Surrogate-model predictions

ML-predicted HSE06 predicts that Ca on Zr's site next to S on O's site in baddeleyite (ZrO2) has a binding energy at E_F = mid-gap of 0.33 eV. ML-HSE06 gives a complex of an extra, interstitial Be atom and an extra, interstitial Si atom in orthorhombic Si2N2O a binding energy at E_F = the conduction band's bottom of 1.48 eV. ML-HSE06 gives a single Li interstitial directly beside Hf substituting for Si in diamond cubic Si (Fd-3m) a binding energy (positive if they attract) (Fermi level at the valence band's top) of 0.18 eV. surrogate HSE06 predicts that substitutional Ge on the C sublattice paired with an O atom occupying a C site in 4H-SiC (P63mc) has a charge-neutral pair binding energy of 0.92 eV. surrogate HSE06 predicts that Be occupying one La site paired with the Li interstitial at nearest-neighbour distance in rhombohedral LaAlO3 has a Fermi-level-dependent binding energy at the valence band's top of 0.65 eV. ML-predicted HSE06 gives B on Ga's site next to Ti on Ga's site in zinc-blende GaAs an energy gain upon B_Ga(0) + Ti_Ga(+1) → B_Ga–Ti_Ga(+1) of -0.03 eV. ML-HSE06 predicts that a single H interstitial immediately neighbouring the Na_W substitutional defect in 2H-WSe2 (P63/mmc) has a neutral complex dissociation energy of 2.03 eV. estimated HSE06 predicts that the La_Sn-Cu_i pair in romarchite (SnO) has a binding energy (positive if they attract) (La_Sn(+1) + Cu_i(+1) → La_Sn–Cu_i(+2)) of -0.04 eV. ML-HSE06 predicts that Ba on the Mg sublattice paired with Lu at a site normally held by Mg at nearest-neighbour distance in rock-salt MgO has a pair binding energy (Ba_Mg(0) + Lu_Mg(0) → Ba_Mg–Lu_Mg(0)) of 0.15 eV. estimated HSE06 gives a complex of a Br_O substitution and Mo substituting for Ga in β-Ga2O3 (C2/m) a pair binding energy (Br_O(+1) + Mo_Ga(0) → Br_O–Mo_Ga(+1)) of 0.06 eV. ML-estimated HSE06 predicts that Al on the Ga sublattice as a nearest neighbour of Be on the Ga sublattice in InGaZnO4 (P2/m) (an ordered alloy) has a defect-pair binding energy for Al_Ga(0) + Be_Ga(+1) → Al_Ga–Be_Ga(+1) of 0.06 eV. surrogate HSE06 predicts that the V_Hf-Be_i complex in polar orthorhombic HfO2 has a binding energy of the complex formed via v_Hf(-4) + Be_i(+2) → v_Hf–Be_i(-2) of 3.9 eV.